Estimated by a model fitted to DFT

[ML-HSE06] monoclinic HfO2, complex of substitutional Sr on the Hf sublattice and a Cr interstitial: fixed-charge binding energy for Sr_Hf(-2) + Cr_i(+3) → Sr_Hf–Cr_i(+1) = 1.94 eV
[ML-predicted HSE06] diamond cubic Si (space group Fd-3m), interstitial Fe next to interstitial Li: charge-conserving binding energy for Fe_i(+1) + Li_i(+1) → Fe_i–Li_i(+2) = -0.25 eV
[ML-HSE06] β-Ga2O3 (space group C2/m), Mg on Ga's site next to interstitial vanadium (V, which isn't a vacancy): association energy for Mg_Ga[-1] + vanadium_i[+1] -> (Mg_Ga–vanadium_i)[0] (positive if bound) = 0.67 eV
[ML-HSE06] 4H-SiC, nearest-neighbor pair of a Cu atom at an interstitial site and a vacancy on the C site: binding energy (positive if they attract) (v_C(0) + Cu_i(-1) → v_C–Cu_i(-1)) = 3.33 eV
[ML-HSE06] ZB GaAs, Si on As's site next to interstitial F: binding energy (positive if they attract) (between neutral defects) = 1.25 eV
[ML-HSE06] wurtzite AlN (space group P63mc), complex of Zn on the Al site and a N atom at an interstitial site: energy gain upon Zn_Al(-1) + N_i(0) → Zn_Al–N_i(-1) = 0.32 eV
[surrogate HSE06] α-quartz SiO2 (space group P3221), nearest-neighbour configuration of a single H interstitial and Cd at a site normally held by Si: defect-pair binding energy for Cd_Si(0) + H_i(+1) → Cd_Si–H_i(+1) = 1.39 eV
[surrogate HSE06] hafnon, HfSiO4, I-on-O substitution with an empty Si lattice site as its nearest neighbour: fixed-charge binding energy (q = -3) = 4.35 eV
[estimated HSE06] wurtzite ZnO, 1NN complex of a single Ni interstitial with Al substituting for Zn: binding energy of the pair in charge state +1 = -0.07 eV
[estimated HSE06] zinc-blende CdTe, nearest-neighbour configuration of Hf at a site normally held by Cd and Ge at a site normally held by Cd: fixed-charge binding energy (q = 0) = 0.29 eV
[ML-HSE06] monoclinic ZrO2, W-on-Zr substitution with the Sc_Zr substitutional defect as its nearest neighbour: binding energy (positive if they attract) (Sc_Zr(-1) + W_Zr(0) → Sc_Zr–W_Zr(-1)) = 0.08 eV
[ML-HSE06] zinc-blende ZnS, single C atom replacing Zn in the first coordination shell of Ti substituting for Zn: pair binding energy at total charge -1 = 0.86 eV
[ML-HSE06] rutile (TiO2), In_Ti substitution beside F at an O site: binding energy (positive if they attract) (F_O(+1) + In_Ti(0) → F_O–In_Ti(+1)) = 0.11 eV
[estimated HSE06] alpha-SnO, F_O-Li_Sn pair: binding energy of the neutral pair = 1.12 eV
[estimated HSE06] zinc-blende InP, barium substituting for indium next to strontium at an indium site: stabilization energy of the pair in Ba_In(+1) + Sr_In(-1) → Ba_In–Sr_In(0) = 0.45 eV
[ML-predicted HSE06] wurtzite GaN, As on Ga's site next to Ge on Ga's site: E_B (neutral) = 0.14 eV
[surrogate HSE06] zircon, ZrSiO4, nearest-neighbor pair of a Zn_Si substitution and substitutional N on the O sublattice: energy lowering upon pairing, N_O(+1) + Zn_Si(0) → N_O–Zn_Si(+1) = 3.13 eV
[surrogate HSE06] tetragonal SrTiO3, Y at a site normally held by Ti next to the K_i defect: binding energy, neutral complex from neutral partners = 3 eV
[surrogate HSE06] beta-Si3N4 (space group P63/m), nearest-neighbor pair of Zr on the Si site and a La atom occupying a Si site: binding energy of the -1 complex = 0.2 eV
[ML-predicted HSE06] c-In2O3, Sc_In substitution paired with substitutional Zr on the In sublattice: binding energy of the neutral pair = 0.08 eV
[ML-HSE06] CuAu-type InGaAs2, Sr-on-In substitution immediately neighbouring Si occupying one Ga site, an ordered alloy: reaction energy gain for Si_Ga(+1) + Sr_In(-1) → Si_Ga–Sr_In(0) = 0.33 eV
[ML-HSE06] MgO (space group Fm-3m), P on Mg's site next to interstitial H: equilibrium binding energy at the valence band's top = -0.57 eV
[ML-estimated HSE06] alpha-Al2O3 (space group R-3c), N_O substitution next to strontium in place of one aluminum atom: fixed-charge binding energy for N_O(0) + Sr_Al(-1) → N_O–Sr_Al(-1) = 0.26 eV
[estimated HSE06] HfZrO4 (space group Pc), substitutional Cu on the Zr sublattice next to Ti replacing a Hf atom, an ordered alloy: binding energy associated with Cu_Zr(-2) + Ti_Hf(0) → Cu_Zr–Ti_Hf(-2) = 0.33 eV